{"formula": "Ir6TaHf", "sg": "Fm-3m, no. 225", "case": "(331) surface", "xc": "ML-r2SCAN", "work function [eV]": 4.58}
{"formula": "HoMn2", "sg": "P6/mmm", "case": "(0001) surface", "xc": "ML-r2SCAN", "work function [eV]": 2.82}